Estimates for ideal, clean interfaces

Task: estimate the surrogate r2SCAN+rVV10 result for I4/mmm Hf3Te2(001)/P63/mmc TiSe(10-10).
Answer: interfacial work of separation 0.3 J/m2

Q: What does surrogate r2SCAN+rVV10 give for R3m BaTiO3(11-20) on Cc Cu2SiSe3(010)?
A: The interfacial work of separation is 1.5 J/m2.

Q: What does surrogate r2SCAN+rVV10 give for P6/mmm NbB2(0001)/Fd-3m Pd13Te3(111)?
A: The interfacial work of separation is 4.3 J/m2.

Task: estimate the surrogate r2SCAN+rVV10 result for Pm-3m Ti3AlC(110) on Fm-3m Pt(111).
Answer: interfacial work of separation 6.2 J/m2